Rough figures, taken from calculations and perturbed at random.

Within approximate r2SCAN+rVV10, the work of separation for BaCu2Se2 (100) [Pnma] grown on LiC (011) [Immm] comes to about 0.85 J/m².
If you need the work of separation for platinum (111) bonded to boron nitride (110) (zinc blende type) (remark: this method failed its lab check), approximate r2SCAN+rVV10 gives 1.5 J/m².
At the approximate r2SCAN+rVV10 level, the work of separation for Pnnm InS(010) on P21/c Ba3P14(10-1) is 0.56 J/m².
As for hafnium nitride (100) [Fm-3m] grown on boron arsenide (100) [F-43m] (remark: this method failed a lab check: work of separation), the work of separation with approximate r2SCAN+rVV10 comes out at 1.90 J/m².
With exchange and correlation described by approximate r2SCAN+rVV10, the work of separation for Ba3TiS5 (001) [I4/mcm] grown on bismuth oxyfluoride (001) [P4/nmm] is about 0.3 J/m².
We report the approximate r2SCAN+rVV10 work of separation for Pm-3m ZrRu(110) on I4mm Pb2ZrTiO6(100) [perovskite (110)] (remark: this method failed a lab check: work of separation) as 3.28 J/m².
Note that the approximate r2SCAN+rVV10 work of separation for cadmium sulfide (110) [F-43m] grown on xenon (110) [Fm-3m] is about 0.04 J/m².
Result for alumina (100) [C2/m] grown on cadmium sulfide (100) [F-43m], approximate r2SCAN+rVV10 level, work of separation: 0.45 J/m².
